Neural-network predictions for real and hypothetical materials

At the ML-r²SCAN+rVV10 level, I4/mmm HfH2(101) on P4/mbm Hf3Ge2(111), fit 2 shows a contact potential difference Φ(HfH2) − Φ(Hf3Ge2) of -0.2 eV.
According to ML-r²SCAN+rVV10, SrPd2(100) on LuS(100) has a contact potential difference Φ(SrPd2) − Φ(LuS) of 1.5 eV.
At the ML-r²SCAN+rVV10 level, BaNbO3(100) on Ni2Ge(101) shows a contact potential difference Φ(BaNbO3) − Φ(Ni2Ge) of -2.6 eV.
At the ML-r²SCAN+rVV10 level, Im-3m Na(110) on I4/mcm Ta5Si3(110) shows a contact potential difference Φ(Na) − Φ(Ta5Si3) of -1.4 eV.